P6/mmm YGa2(0001)/Fm-3m SrSe(100); ML-r²SCAN+rVV10 (remark: this method failed a lab check); work of separation: 0.96 J/m²
LaMgB12 [No. 123], (112) surface plane; ML-r2SCAN meta-GGA; adsorption energy of F by r2SCAN: -2.41 eV
Fm-3m DyH2(111) contact on F-43m CuBr(110); ML-r²SCAN+rVV10 with HSE06 band edges (remark: this method failed a lab check; 4f levels left out); electron barrier: 0.46 eV
MgTi11O20 [No. 8]; ML-r²SCAN+U+rVV10 (remark: without LO-TO splitting); top optical phonon: 781 cm⁻¹
P21/c XeF4(10-2)/Fm-3m Li2S(111); ML-r²SCAN+rVV10 (remark: this method failed a lab check); work of separation: 1.28 J/m²
β-Ga2O3/β-(In0.25Ga0.75)2O3 heterojunction on a (−201) β-Al0.5In0.5GaO3 substrate; an ML model of a dielectric-dependent hybrid + spin-orbit coupling (remark: this method failed a lab check); electron barrier from the first layer into the second: 0.00 eV
Mg3Sc4Zn3Hg2Sb24 [No. 2]; ML-HSE06 hybrid DFT; predicted band gap: 0.49 eV
amorphous Hf69Ge16Al15 oxide; ML-r²SCAN+rVV10 (remark: a learned potential made the glass); density: 7.92 g/cm³
Si(110) covered by Sc5Si3, with interfacial Bi; ML-r²SCAN with HSE06 band edges (remark: this method failed a lab check); electron barrier: 0.23 eV
Pm-3m ScAl3(110) on Pm-3m CsBr(110); ML-r²SCAN+rVV10 (remark: this method failed a lab check); work of separation: 0.52 J/m²
SiGe (28.125% Ge)/SiSn (3.125% Sn) heterojunction on a (001) Ge substrate; ML-HSE06 + spin-orbit coupling (remark: this method failed a lab check); electron barrier from the first layer into the second: -0.16 eV
Mn2C [R-3m]; ML-r²SCAN+D4; shear modulus: 80 GPa
B1 SnC; ML-r²SCAN+rVV10; shear modulus: 120 GPa
amorphous Hf49B34Sn17 oxide; ML-r2SCAN meta-GGA (remark: a learned potential made the glass); static dielectric constant: 12.9
Zr2Ti3In7Ir2Pd2 [Amm2]; ML-r2SCAN meta-GGA; shear modulus: 56 GPa
C8H8O3S [P21/c]; ML-r²SCAN+rVV10; bulk modulus: 12.8 GPa
Li2ZnF4 [C2/m]; ML-r2SCAN meta-GGA; mean electron mass: 0.64 electron masses
Ba3V3Co2WO15 [P1], (112) surface; ML-r²SCAN+U; surface energy: 0.65 J/m²
Ti6Au5Rh [No. 12]; ML-r2SCAN meta-GGA; predicted band gap: 0.00 eV
Zn5InSiIr5 [No. 83]; ML-r2SCAN meta-GGA; shear modulus: 82 GPa
amorphous SiO2/HfO2 with an oxide layer of 50% Ge and 50% Al; ML-r2SCAN meta-GGA (remark: a learned potential made the glass; this method failed a lab check; the HfO2 is largely crystalline); threshold shift: 0.121 V
CuZn2Ta2O8 [No. 1]; ML-r2SCAN meta-GGA; hole mass: 7.6 m_e
NaLaGaSbO6 [No. 4], (30-4) surface plane; ML-r2SCAN meta-GGA; surface energy: 1.38 J/m²
CsSbTeSe [No. 160], Se vacancy, in the growth regime where the defect forms most readily; ML-r²SCAN with HSE06 band edges (remark: further charges may be stable); formation energy with Fermi level in mid gap: 0.91 eV
(H3O)4HfWF12 [No. 12], (31-1) surface plane; ML-r²SCAN+rVV10; ionization potential: 5.45 eV
ZrRh4In3 [No. 139]; ML-r2SCAN meta-GGA; predicted band gap: 0.00 eV
La2LuYO6 [No. 14]; ML-r²SCAN+U and HSE06; electronic permittivity: 4.04
Sr0.5Ca0.5TiO3/YInO3 heterojunction on a (001) Ba0.5Sr0.5TiO3 substrate; an ML model of a dielectric-dependent hybrid + spin-orbit coupling (remark: this method failed a lab check); hole barrier from the first layer into the second: 0.07 eV
Rh2Se [Pnma]; ML-r²SCAN+rVV10; bulk modulus: 179 GPa
Y2Cu3Ga [Fmmm], (131) surface; ML-RPBE; adsorption energy of H by RPBE: -0.63 eV
Zr3TiC4 [No. 221], Ti_Zr + Zr_Ti antisite pair, charge: 0; ML-r2SCAN meta-GGA; energy to exchange two nearby atoms: -0.07 eV
In0.25Ga0.75As0.5625P0.4375/Ge heterojunction on a (110) Si0.59375Ge0.40625 substrate; ML-HSE06 + spin-orbit coupling (remark: this method failed a lab check); hole barrier from the first layer into the second: -0.70 eV